Neural-network predictions for known or invented materials (not simulated directly):

Compound	Symmetry	Method	Bulk modulus [GPa]
monoclinic HgSnTl$_{2}$Th$_{6}$Se$_{19}$	#7	ML-r2SCAN+rVV10	46.0
tetragonal Mn$_{2}$YGe$_{2}$	#139	ML-r2SCAN meta-GGA	87